Task: estimate the ML-r2SCAN+rVV10 result for melt-quenched amorphous bismuth lutetium oxynitride (Bi₀.₇₅Lu₀.₂₅O₀.₄₂₂N₀.₇₁₉) (remark: a learned potential made the glass).
Answer: density (d) 8.37 g/cc

Q: What does ML-r2SCAN+rVV10 give for amorphous Hf65B28Co7 oxynitride with 50% N (remark: a learned potential made the glass)?
A: The density (d) is 8.22 g/cc.

Q: What does ML-r2SCAN+rVV10 give for melt-quenched amorphous Si₀.₄₈B₀.₂₇Y₀.₁₃La₀.₁₂Ox (remark: a learned potential made the glass)?
A: The density (d) is 3.26 g/cc.

Task: estimate the ML-r2SCAN+rVV10 result for amorphous Si49Zn39Ga8Nb4 oxide (remark: a learned potential made the glass).
Answer: density (d) 3.58 g/cc

Task: estimate the ML-r2SCAN+rVV10 result for melt-quenched amorphous Si₀.₇₇P₀.₁₅Sr₀.₀₈Ox (remark: a learned potential made the glass).
Answer: density (d) 2.45 g/cc

Q: What does ML-r2SCAN+rVV10 give for melt-quenched amorphous Te₀.₈₁Al₀.₁₉Ox (remark: a learned potential made the glass)?
A: The density (d) is 5.18 g/cc.

Q: What does ML-r2SCAN+rVV10 give for melt-quenched amorphous Al₀.₉₆Ta₀.₀₄Ox (remark: a learned potential made the glass)?
A: The density (d) is 3.50 g/cc.

Task: estimate the ML-r²SCAN result for a-Fe₀.₇₅P₀.₁₉Mo₀.₀₆ (remark: a learned potential made the glass).
Answer: density (d) 7.36 g/cc

Task: estimate the ML-r2SCAN+rVV10 result for melt-quenched amorphous Mg₀.₄₆Ge₀.₂₆Zn₀.₁₆Si₀.₁₂Ox (remark: a learned potential made the glass).
Answer: density (d) 3.84 g/cc

Task: estimate the ML-r²SCAN result for a-Co₀.₄₄Fe₀.₂₉Mo₀.₂W₀.₀₇ (remark: a learned potential made the glass).
Answer: density (d) 9.90 g/cc

Task: estimate the ML-r2SCAN+rVV10 result for melt-quenched amorphous Al₀.₄₈Zr₀.₂₁Bi₀.₁₇Ge₀.₁₄Ox (remark: a learned potential made the glass).
Answer: density (d) 5.03 g/cc

Q: What does ML-r2SCAN+rVV10 give for melt-quenched amorphous Te₀.₃₉Ge₀.₂₃Sb₀.₂S₀.₁₈ (remark: a learned potential made the glass)?
A: The density (d) is 5.13 g/cc.